## CaMg3Se3S (space group P31m)
ML-hybrid DFT (HSE06) results
predicted energy gap: 3.65 eV

## PoTe₂Se₆ (space group C2/c)
ML-r2SCAN and r2SCAN+rVV10 results
ε_∞: 15.9

## Ag (111) on top of CaWO₄ (001) (scheelite structure)
ML-r2SCAN+rVV10 with HSE06 band edges results
n-type Schottky barrier height: 1.13 eV

## Hg₄In₁₂NaTe₁₀S₅ (space group P2/m)
ML-r2SCAN+rVV10 results
formation enthalpy: -0.46 eV atom⁻¹

## orthorhombic ThS₂ (001)/cubic ZnTe (110)
ML-r2SCAN+rVV10 with HSE06 band edges results
VBM of ThS₂ relative to ZnTe: -0.62 eV

## InZnNiLa (space group C2/m)
ML-DFT (r2SCAN) results
B_0: 73 GPa

## Ba₆Br₂N₃Cl (space group R3̄m)
ML-r2SCAN+rVV10 results
effective mass of a hole (m*_h): 3.00 m_e

## AlAs₁₋ₓSbₓ (x = 0.125)/CdSe₁₋ₓTeₓ (x = 0.25) interface on GaAs(001)
ML-HSE06 + spin-orbit coupling results
remark: this method failed a lab check
CBM of CdSe₀.₇₅Te₀.₂₅ relative to AlAs₀.₈₇₅Sb₀.₁₂₅: -0.71 eV

## Zr₆CN₂ (space group P4₂/mnm), (101) slab
ML-DFT (r2SCAN) results
work function Φ: 3.02 eV

## GaSiP3 (space group Pnma), (012) surface
ML-DFT (r2SCAN) results
specific surface energy: 0.73 J m⁻²

## bilayer CoPSe₃
ML-r2SCAN+rVV10 results
remark: this method failed a lab check
work of adhesion (W_ad): 0.296 J m⁻²

## NaCl-type PaN (100) on a HfO₂ (001) (Pbca) substrate
ML-r2SCAN+rVV10 results
remark: this method failed a lab check
ideal work of separation (W_sep): 2.33 J m⁻²